Ca2SiO4 (C2S) [Imma] by ML-r2SCAN -> electron effective mass 0.52 m_e
Cd0.3125Mg0.6875S0.625Te0.375/Ge on Si(110) by ML-HSE06 + SOC (remark: this method failed a lab check) -> hole barrier from the first layer into the second -1.24 eV
Ti4Os3Ga (113) surface [P4/mmm] by ML-r2SCAN -> surface energy 2.72 J/m2
TiNbN2 [Fd-3m] by ML-r2SCAN -> bulk modulus 312 GPa
Cu2InMg (001) surface [P4/mmm] by ML-r2SCAN -> work function 4.18 eV
a-Zr0.9Nb0.1S1.49N0.37/SiGe interface by ML-r2SCAN with hybrid band edges (remark: a learned potential made the glass; this method failed a lab check) -> electron barrier 0.77 eV
Ba in Al at 650 K by ML-r2SCAN -> free energy of segregation to grain boundaries -2.23 eV
NbAu2 on GaP(001) by ML-r2SCAN -> interface energy 1.12 J/m²